Estimates from a network trained on simulations for real and hypothetical materials:

When orthorhombic InAg₂SbSe₄ (No. 31) is calculated with ML-r²SCAN+rVV10 shifted to the HSE06 gap, the n (E ∥ c, λ = 589 nm) is 3.72.
When monoclinic AlEu₃La (No. 8) is calculated with ML-r²SCAN, the Poisson ratio (ν) is 0.248.